Ta(110) on LiCl(001) (rock salt structure)
functional: ML-r2SCAN+rVV10 with HSE06 band edges
electron barrier: 3.27 eV

ZrO2-terminated BaZrO3(001) with a Ta(110) overlayer
functional: ML-r2SCAN+rVV10 with HSE06 band edges
electron barrier: 0.88 eV

corundum-structured In2O3(11−20) with a Zr(0001) overlayer
functional: ML-r2SCAN+rVV10 with HSE06 band edges
electron barrier: -0.60 eV

rutile-structured GeO2(101) with an Au(111) overlayer
functional: ML-r2SCAN+rVV10 with HSE06 band edges
electron barrier: 0.58 eV

ZnTiO3(0001) with a Li(110) overlayer
functional: ML-r2SCAN+rVV10 with HSE06 band edges
electron barrier: 0.67 eV

Ba(110) on Li3PO4(010) (lithiophosphate structure)
functional: ML-r2SCAN+rVV10 with HSE06 band edges
electron barrier: 2.21 eV

ScPO4(100) with a CoAl(110) overlayer
functional: ML-r2SCAN+rVV10 with HSE06 band edges
electron barrier: 2.09 eV

B2O3(01−11) with a Rh(111) overlayer
functional: ML-r2SCAN+rVV10 with HSE06 band edges
electron barrier: 3.61 eV

NaF(110) with a Pd(001) overlayer
functional: ML-r2SCAN+rVV10 with HSE06 band edges
electron barrier: 4.05 eV

LaAlO3(10−10) with an Ir(001) overlayer
functional: ML-r2SCAN+rVV10 with HSE06 band edges
electron barrier: 2.57 eV

Cu(001) on LaScO3(100) (orthorhombic perovskite structure)
functional: ML-r2SCAN+rVV10 with HSE06 band edges
electron barrier: 2.28 eV

LaInO3(001) with a Tl(0001) overlayer
functional: ML-r2SCAN+rVV10 with HSE06 band edges
electron barrier: 1.49 eV

Co(0001) on LaScO3(001) (orthorhombic perovskite structure)
functional: ML-r2SCAN+rVV10 with HSE06 band edges
electron barrier: 2.25 eV

ScPO4(100) with a CuPd(110) overlayer
functional: ML-r2SCAN+rVV10 with HSE06 band edges
electron barrier: 2.39 eV

BaO-terminated BaZrO3(001) with a Cu3Au(111) overlayer
functional: ML-r2SCAN+rVV10 with HSE06 band edges
electron barrier: 2.09 eV

zinc blende-structured BN(110) with an Ag(111) overlayer
functional: ML-r2SCAN+rVV10 with HSE06 band edges
electron barrier: 2.07 eV

LaScO3(100) with a Rh(111) overlayer
functional: ML-r2SCAN+rVV10 with HSE06 band edges
electron barrier: 2.76 eV

MgGa2O4(001) with a K(110) overlayer
functional: ML-r2SCAN+rVV10 with HSE06 band edges
electron barrier: 0.22 eV

NiAl(110) on Sr-ended SrSnO3(010) (orthorhombic perovskite structure)
functional: ML-r2SCAN+rVV10 with HSE06 band edges
electron barrier: 0.04 eV

CaWO4(112) with a Sn(100) overlayer
functional: ML-r2SCAN+rVV10 with HSE06 band edges
electron barrier: 1.27 eV

Rh(001) on LaAlO3(11−20) (rhombohedral perovskite structure)
functional: ML-r2SCAN+rVV10 with HSE06 band edges
electron barrier: 2.04 eV

Hf-terminated SrHfO3(101) with a Mg(0001) overlayer
functional: ML-r2SCAN+rVV10 with HSE06 band edges
electron barrier: 1.57 eV

corundum-structured Al2O3(01−12) with a Rh(001) overlayer
functional: ML-r2SCAN+rVV10 with HSE06 band edges
electron barrier: 4.49 eV

Cu(001) on LiF(110) (rock salt structure)
functional: ML-r2SCAN+rVV10 with HSE06 band edges
electron barrier: 5.94 eV